Surrogate-model predictions

Task: estimate the ML-estimated HSE06 result for the Be_Hf-P_Hf pair in HfO2 [Pca21].
Answer: binding energy of the complex formed via Be_Hf(-2) + P_Hf(-3) → Be_Hf–P_Hf(-5) -0.15 eV